ML estimates (not calculations):

Task: estimate the ML-hybrid DFT (HSE06) result for Nb4SnB2As in P-6m2.
Answer: predicted band gap 0.00 eV

Task: estimate the ML-r2SCAN+rVV10 with HSE06 band edges result for the trigonal Nd2O2Se(01-11)/TlH(100) (Fm-3m) heterointerface (remark: 4f levels left out).
Answer: E_v(Nd2O2Se) - E_v(TlH) -0.89 eV

Q: What does ML-DFT (r2SCAN) give for the (100) face of La3HfSc3NbSi16 in C2?
A: The surface formation energy is 1.18 J/m^2.

Task: estimate the ML-r2SCAN+rVV10 result for the As–La antisite pair in La3Be2Zn2As9S22 in Cm (charge: 0).
Answer: energy cost of swapping two nearby atoms 1.05 eV

Q: What does ML-r2SCAN+rVV10 give for a-Nb0.72Hf0.28O2.36 (remark: a learned potential made the glass)?
A: The formation energy E_f is -3.07 eV/atom.

Q: What does ML-DFT (r2SCAN) give for Tc3Au in contact with amorphous HfO2, interfacial oxygen 7 nm⁻² (remark: a learned potential made the glass; this method failed a lab check)?
A: The effective work function is 5.25 eV.

Q: What does ML-r2SCAN on a learned potential's paths give for B vacancy (V_B) diffusion in Mg2Rh5AuB2 in P4/mbm (path: the easiest)?
A: The migration energy barrier is 2.35 eV.

Task: estimate the ML-DFT (r2SCAN) result for the (100) face of AlVO4 in I-4.
Answer: surface formation energy 0.83 J/m^2

Q: What does ML-DFT (r2SCAN) give for Cs2LuAgF6 in Fm-3m?
A: The effective mass of holes is 3.8 m₀.

Task: estimate the ML-hybrid DFT (HSE06) result for Gd3AlCrS7 in P1.
Answer: heat of formation -1.85 eV/atom

Q: What does ML-DFT (r2SCAN) give for HfY on amorphous SiO2 (remark: a learned potential made the glass; this method failed a lab check)?
A: The effective work function is 3.21 eV.

Q: What does ML-DFT (r2SCAN) give for a neutral O vacancy (V_O) in AcLaO3 in Pnma (oxygen-rich environment)?
A: The E_form is 6.76 eV.

Q: What does ML-r2SCAN+rVV10 give for Gd8As4PCa3 in R-3m?
A: The predicted band gap is 0.00 eV.

Task: estimate the ML-DFT (r2SCAN) result for the Al–Ga antisite pair in Ga3AlAs4 in P-43m (charge: 0).
Answer: energy cost of swapping two nearby atoms -0.02 eV

Q: What does an ML model of the study of a defect (r2SCAN, against HSE06's band edges) give for Si on Te's site in BeTe in F-43m (remark: further charges may be stable)?
A: The defect formation energy at mid-gap under the most favorable growth conditions is 2.34 eV.

Q: What does ML-r2SCAN+rVV10 give for Rb2CuBr5 in P4/mmm?
A: The predicted band gap is 0.14 eV.